ordered AgIn0.125Ga0.875SeS in P1 | ML-r2SCAN | shear wave velocity 1.8 km s⁻¹
SiC (100) (F-43m)/orthorhombic LaFeO3 (100) | ML-r2SCAN+rVV10 with HSE06 band edges | CBM of SiC relative to LaFeO3 -0.1 eV
La2PtP2 in P6_3/mmc | ML-r2SCAN | elastic stiffness constant C33 152 GPa
lithium tungstate (Li2WO4) in C2/c | ML-r2SCAN | phonon band center 399 cm^-1